Ba2Cu2AlF12 (P-1, no. 2)
functional: ML-r²SCAN
remark: without LO-TO splitting
highest Γ-point phonon frequency: 634 1/cm